Machine-learning estimates, not calculations

Within estimated r2SCAN+rVV10, cubic ScPdSb (110) grown on cubic GaP (110) is found to have a work of separation of 1.35 J m-2. Within estimated r2SCAN+rVV10, hexagonal NbN (10-12) grown on cubic Ag (111) is found to have a work of separation of 2.58 J m-2. Pd(111) on La2SiO5(−101) (X1 oxyorthosilicate structure) was studied in estimated r2SCAN+rVV10 (remark: this method failed a lab check: a work of adhesion's change between two substrates), where its work of separation equals 1.22 J m-2. I4/m Ti5Se4(110) on I4/mmm VNi3(001) was studied in estimated r2SCAN+rVV10, where its work of separation equals 2.24 J m-2. cubic PdCu3 (100) grown on tetragonal ZnGa2S4 (100) was studied in estimated r2SCAN+rVV10 (remark: this method failed a lab check: work of separation), where its work of separation equals 1.46 J m-2. Within estimated r2SCAN+rVV10, tetragonal Sn (101) grown on cubic VTc (110) is found to have a work of separation of 3.13 J m-2. hexagonal Co (0001) grown on tetragonal LaCuOSe (100) was studied in estimated r2SCAN+rVV10 (remark: this method failed a lab check: work of separation), where its work of separation equals 1.55 J m-2. Within estimated r2SCAN+rVV10, Fd-3m C(110) on I4/mmm Pr2O2Te(103) is found to have a work of separation of 1.41 J m-2.